Surrogate-model predictions

## Im-3m W(111) on P6322 BaAl2O4(0001)
ML-estimated r²SCAN+rVV10 results
remark: this method failed a lab check: work of separation
work of separation W_sep: 1.9 J m⁻²

## W(110) on Ti2N(101) (anti-rutile structure)
ML-estimated r²SCAN+rVV10 results
remark: this method has passed no lab check, and failed one on pairs that react
work of separation W_sep: 3.7 J m⁻²

## P42/nmc ZrO2(100) on Pna21 CdP2(100)
ML-estimated r²SCAN+rVV10 results
work of separation W_sep: 0.9 J m⁻²

## Fd-3m MgSc2S4(100) on R-3m RbNdO2(10-14)
ML-estimated r²SCAN+rVV10 results
work of separation W_sep: 1.1 J m⁻²

## Im-3m Na(111) on Fm-3m NaBr(100)
ML-estimated r²SCAN+rVV10 results
remark: this method failed a lab check: work of separation
work of separation W_sep: 0.2 J m⁻²

## hexagonal AuSn(101̄0)/rhombohedral GaF₃(112̄0)
ML-estimated r²SCAN+rVV10 results
remark: this method failed a lab check: work of separation
work of separation W_sep: 0.5 J m⁻²

## CaCu5-type ThIr₅(101̄0)/hexagonal Pr(0001)
ML-estimated r²SCAN+rVV10 results
work of separation W_sep: 4.1 J m⁻²

## NaTl-type LiGa(110)/rhombohedral BaGeF₆(011̄2)
ML-estimated r²SCAN+rVV10 results
remark: this method failed a lab check: work of separation
work of separation W_sep: 0.8 J m⁻²

## Cu3Au-type PaIr₃(100)/tetragonal InGaSb₂(001) [zincblende (100)]
ML-estimated r²SCAN+rVV10 results
remark: this method failed a lab check: work of separation
work of separation W_sep: 3.2 J m⁻²

## orthorhombic TiSi(001)/rhombohedral GeSb₂Te₄(0001)
ML-estimated r²SCAN+rVV10 results
remark: this method failed a lab check: work of separation
work of separation W_sep: 0.9 J m⁻²

## tetragonal HgCdTe₂(001) [zincblende (100)]/cubic LaP(100)
ML-estimated r²SCAN+rVV10 results
work of separation W_sep: 0.6 J m⁻²

## interface between Ni(111) and SrO(110)
ML-estimated r²SCAN+rVV10 results
remark: this method failed a lab check: a work of adhesion's change between two substrates
work of separation W_sep: 1.7 J m⁻²

## tetragonal Co₂B(101)/rhombohedral PdCoO₂(0001)
ML-estimated r²SCAN+rVV10 results
work of separation W_sep: 4.8 J m⁻²

## stannite Cu₂CdSnTe₄(001)/cubic TiPtGe(100)
ML-estimated r²SCAN+rVV10 results
work of separation W_sep: 1.9 J m⁻²

## I4/mcm Pt3Ge(101) on Fdd2 PtF4(010)
ML-estimated r²SCAN+rVV10 results
remark: this method failed a lab check: work of separation
work of separation W_sep: 1.5 J m⁻²

## cubic CoSi(100)/tetragonal NbP(101)
ML-estimated r²SCAN+rVV10 results
work of separation W_sep: 3.2 J m⁻²

## cubic PtSn₂(111)/β-Zr₂N₂S(0001)
ML-estimated r²SCAN+rVV10 results
remark: this method failed a lab check: work of separation
work of separation W_sep: 0.7 J m⁻²

## tetragonal Ti₃Ge(101)/B2 ErMg(110)
ML-estimated r²SCAN+rVV10 results
work of separation W_sep: 2.6 J m⁻²

## orthorhombic Ni₂Ge(001)/rock-salt KF(100)
ML-estimated r²SCAN+rVV10 results
remark: this method failed a lab check: work of separation
work of separation W_sep: 0.6 J m⁻²

## cubic LaS(100)/orthorhombic PbCl₂(100)
ML-estimated r²SCAN+rVV10 results
remark: this method failed a lab check: work of separation
work of separation W_sep: 0.8 J m⁻²

## cubic Fe(100)/cubic TiRu(100)
ML-estimated r²SCAN+rVV10 results
work of separation W_sep: 4.4 J m⁻²

## cubic PmPo(100)/orthorhombic NiGe(001)
ML-estimated r²SCAN+rVV10 results
work of separation W_sep: 1.5 J m⁻²

## antiperovskite Ti₃AlN(100)/cubic InAs(110)
ML-estimated r²SCAN+rVV10 results
remark: this method failed a lab check: work of separation
work of separation W_sep: 1.6 J m⁻²

## Pt(111) on MgTiO3(10−14) (ilmenite structure)
ML-estimated r²SCAN+rVV10 results
remark: this method failed a lab check: a work of adhesion's change between two substrates
work of separation W_sep: 1.1 J m⁻²

## P63/mmc TiSe(10-10) on Pm-3m Sr3BiN(110)
ML-estimated r²SCAN+rVV10 results
remark: this method failed a lab check: work of separation
work of separation W_sep: 0.6 J m⁻²

## tetragonal Sn(110)/orthorhombic CaAg(111)
ML-estimated r²SCAN+rVV10 results
work of separation W_sep: 1.6 J m⁻²

## bcc K(111)/fcc Ni(100)
ML-estimated r²SCAN+rVV10 results
work of separation W_sep: 1.2 J m⁻²

## interface between Cu(001) and WO₃(010)
ML-estimated r²SCAN+rVV10 results
remark: this method failed a lab check: a work of adhesion's change between two substrates
work of separation W_sep: 0.9 J m⁻²

## NiAl(110) on Al-ended Ti3AlC2(0001) (312 MAX structure)
ML-estimated r²SCAN+rVV10 results
remark: this method has passed no lab check, and failed one on pairs that react
work of separation W_sep: 2.8 J m⁻²

## bcc Li(110)/cubic V₃Sb(100)
ML-estimated r²SCAN+rVV10 results
work of separation W_sep: 1.9 J m⁻²

## hexagonal Ti₂AlC(0001)/fluorite ThO₂(111)
ML-estimated r²SCAN+rVV10 results
remark: this method failed a lab check: work of separation
work of separation W_sep: 2 J m⁻²

## interface between Ca(001) and BaO-terminated BaTiO₃(001)
ML-estimated r²SCAN+rVV10 results
remark: this method failed a lab check: a work of adhesion's change between two substrates
work of separation W_sep: 0.6 J m⁻²